* RhRb4S4 (space group P42/nmc, No. 137): ML-r2SCAN+rVV10 shifted to the HSE06 gap efficiency of an ideal solar cell 0.5 μm thick by direct absorption 25 %
* ZrHfNa6F14 (space group Cm, No. 8): ML-r2SCAN shifted to the HSE06 gap efficiency of an ideal solar cell 0.5 μm thick by direct absorption 0 %
* CaLi4P2 (space group R-3m, No. 166): ML-r2SCAN shifted to the HSE06 gap efficiency of an ideal solar cell 0.5 μm thick by direct absorption 4 %
* Ra2RbCsCl6 (space group P31m, No. 157): ML-r2SCAN+rVV10 shifted to the HSE06 gap efficiency of an ideal solar cell 0.5 μm thick by direct absorption 0 %
* SrH2Cl4 (space group Fddd, No. 70): ML-r2SCAN+rVV10 shifted to the HSE06 gap efficiency of an ideal solar cell 0.5 μm thick by direct absorption 0 %
* Sc2Li3Ag3F12 (space group P41, No. 76): ML-r2SCAN shifted to the HSE06 gap efficiency of an ideal solar cell 0.5 μm thick by direct absorption 0 %
* C8H15ClN4O3 (space group P-1, No. 2): ML-r2SCAN+rVV10 shifted to the HSE06 gap efficiency of an ideal solar cell 0.5 μm thick by direct absorption 0 %
* SrBa4Ge5O15 (space group R-3m, No. 166): ML-r2SCAN shifted to the HSE06 gap efficiency of an ideal solar cell 0.5 μm thick by direct absorption 1 %
* SnScAgSe3 (space group Pnma, No. 62): ML-r2SCAN+rVV10 shifted to the HSE06 gap efficiency of an ideal solar cell 0.5 μm thick by direct absorption 19 %
* P5H10N2O (space group Cc, No. 9): ML-r2SCAN+rVV10 shifted to the HSE06 gap efficiency of an ideal solar cell 0.5 μm thick by direct absorption 0 %
* BaZrV2O8 (space group P-3m1, No. 164): ML-r2SCAN shifted to the HSE06 gap efficiency of an ideal solar cell 0.5 μm thick by direct absorption 0 %
* RhSc2LaO6 (space group C2/c, No. 15): ML-r2SCAN shifted to the HSE06 gap with spin–orbit coupling efficiency of an ideal solar cell 0.5 μm thick by direct absorption 2 %
* Rb2Ba2NpO6 (space group C2/m): ML-r2SCAN shifted to the HSE06 gap efficiency of an ideal solar cell 0.5 μm thick by direct absorption 0 %
* CdAg2F4 (space group Cmmm, No. 65): ML-r2SCAN shifted to the HSE06 gap efficiency of an ideal solar cell 0.5 μm thick by direct absorption 2 %
* HoNd3O6 (space group R-3, No. 148): ML-r2SCAN shifted to the HSE06 gap efficiency of an ideal solar cell 0.5 μm thick by direct absorption 0 %
* Ca2La3Ta3O14 (space group R-3m): ML-r2SCAN shifted to the HSE06 gap efficiency of an ideal solar cell 0.5 μm thick by direct absorption 0 %